# Approximate values from a learned model for materials that may not exist (not calculations)

[ML-r²SCAN with HSE06's shift] a-Si0.81Ta0.19Ox (remark: a learned potential made the glass; this method failed a lab check): predicted Tauc gap = 5.58 eV
[ML-r²SCAN with HSE06's shift] a-O0.56Sb0.23Ga0.21 (remark: a learned potential made the glass; this method failed a lab check): predicted Tauc gap = 2.95 eV